Machine-learning estimates, not calculations

crystal & functional & work of separation [J/m²] \\
\hline
P213 CoSi(111) on Fd-3m ZrW2(111) & surrogate r²SCAN+rVV10 & 5 \\